Output of a DFT surrogate for possibly hypothetical materials (not calculations):

ML-r2SCAN+rVV10 with HSE06 band edges run on VS2/ML TiS3 junction (remark: this method failed a lab check) finished: Schottky barrier Φn = 0.80 eV
ML-r2SCAN+rVV10 with HSE06 band edges run on TiS2/ML PbI2 junction (remark: this method failed a lab check) finished: Schottky barrier Φn = 1.69 eV
ML-r2SCAN+rVV10 with HSE06 band edges run on monolayer Sb2Te3 on PdBi2 (remark: this method failed a lab check) finished: Schottky barrier Φn = -0.26 eV
ML-r2SCAN+rVV10 with HSE06 band edges run on CuZn(110)/ML PtTe2 junction (remark: this method failed a lab check) finished: Schottky barrier Φn = 0.75 eV
ML-r2SCAN+rVV10 with HSE06 band edges run on IrTe2/ML ZrNCl junction (remark: this method failed a lab check) finished: Schottky barrier Φn = 0.45 eV
ML-r2SCAN+rVV10 with HSE06 band edges run on monolayer antimonene on CoSi2(111) (remark: this method failed a lab check) finished: Schottky barrier Φn = 1.02 eV
ML-r2SCAN+rVV10 with HSE06 band edges run on Al(100)/ML α-In2Se3 (octahedral In down) junction (remark: this method failed a lab check) finished: Schottky barrier Φn = -0.01 eV
ML-r2SCAN+rVV10 with HSE06 band edges run on Sb(01-12)/ML MoSSe (Se side down) junction (remark: this method failed a lab check) finished: Schottky barrier Φn = 0.71 eV
ML-r2SCAN+rVV10 with HSE06 band edges run on monolayer MoSSe (S side down) on Sb(0001) (remark: this method failed a lab check) finished: Schottky barrier Φn = 0.13 eV
ML-r2SCAN+rVV10 with HSE06 band edges run on Zr(0001)/ML SnS2 junction (remark: this method failed a lab check) finished: Schottky barrier Φn = 1.10 eV
ML-r2SCAN+rVV10 with HSE06 band edges run on Ti(0001)/ML MoSSe (Se side down) junction (remark: this method failed a lab check) finished: Schottky barrier Φn = 0.88 eV
ML-r2SCAN+rVV10 with HSE06 band edges run on Hf(10-10)/ML antimonene junction (remark: this method failed a lab check) finished: Schottky barrier Φn = 1.21 eV